Values estimated by a neural network:

Compound	Space group	Functional	Predicted energy gap [eV]
SrMg₁₅Si₇Sn	C2	ML-DFT-HSE06	0.37
K₂La₂CeO₆	P3̄m1	ML-DFT-HSE06	4.28
Be6SiO8	Pnma	ML-DFT-HSE06	8.88
NiPdO₂	Pmmm	ML-DFT-HSE06	0.11